Estimated by a model fitted to DFT

ML-estimated r2SCAN+rVV10 gives tetragonal ScVO4(100) with a zircon-type YVO4(100) overlayer an ideal work of separation (W_sep) of 1.6 J/m2. ML-estimated r2SCAN+rVV10 gives rhombohedral SrCN2(01-12) with a trigonal Pr2O3(0001) overlayer an ideal work of separation (W_sep) of 0.9 J/m2. ML-estimated r2SCAN+rVV10 gives Pd(111) on Ta2C(0001) (anti-CdI2 structure) (remark: this method has passed no lab check, and failed one on pairs that react) a separation work of 5.6 J/m2. ML-estimated r2SCAN+rVV10 gives cubic ZrB12(100) with a L12 Ni3Si(100) overlayer an ideal work of separation (W_sep) of 5.1 J/m2. ML-estimated r2SCAN+rVV10 gives tetragonal TaP(103) with a tetragonal Fe2B(101) overlayer an ideal work of separation (W_sep) of 3.1 J/m2. ML-estimated r2SCAN+rVV10 gives L12 ThRh3(100) with a hexagonal HfB2(0001) overlayer an ideal work of separation (W_sep) of 6.1 J/m2. ML-estimated r2SCAN+rVV10 predicts that cubic Mo3Ga(111) with a fcc Pb(111) overlayer has an ideal work of separation (W_sep) of 2.7 J/m2. ML-estimated r2SCAN+rVV10 gives Ba(110) on Mo2N(001) (anti-anatase structure) (remark: this method has passed no lab check, and failed one on pairs that react) a separation work of 1.6 J/m2.